Machine-learning estimates, not calculations

At the surrogate HSE06 level, the Cu_i–Li_i complex in monoclinic hafnium dioxide (space group P21/c, no. 14) (remark: shallow levels aren't counted) shows a transition level above valence band (+2/0) of 4.52 eV.
At the ML-HSE06 level, S on C's site next to S on C's site in 3C-SiC (space group F-43m) shows a binding energy (positive if they attract) (Fermi level at mid-gap) of -1.85 eV.